InIrO (P-1, triclinic), (012) facet; ML-r²SCAN; vacuum work function 4.56 eV